Output of a DFT surrogate for materials that may not exist (not simulated directly).

* orthorhombic ScRhAl3 in Pnma, No. 62, (101) surface: ML-r2SCAN surface energy γ 1.56 J m-2
* CoGa5 in I4/mcm, (001) surface: ML-r2SCAN surface energy γ 0.97 J m-2
* orthorhombic TlAgUTe3 in Cmcm, No. 63, (110) surface: ML-r2SCAN+rVV10 surface energy γ 0.43 J m-2
* tetragonal Sr2In7PtAu3 in I-4m2, No. 119, (001) surface: ML-RPBE surface energy γ 0.52 J m-2
* tetragonal Zr4HfSSb2 in I4/mcm, No. 140, (111) surface: ML-r2SCAN surface energy γ 1.47 J m-2
* tetragonal PtNd2Co2ThO8 in P4/mmm, No. 123, (102) surface: ML-r2SCAN surface energy γ 1.17 J m-2
* monoclinic Cr3S4 in C2/m, No. 12, (100) surface: ML-r2SCAN surface energy γ 0.90 J m-2
* Ga2TiO3 in P31m, (0001) surface: ML-r2SCAN surface energy γ 0.17 J m-2